ML estimates for materials that may not exist (not first-principles results):

| formula | space group | theory | ε″ (interband, 1 eV) |
|---|---|---|---|
| MgNi3In2 | Cmmm | ML-DFT (r2SCAN) | 11 |
| La3Au | Pnma | ML-DFT (r2SCAN) | 51 |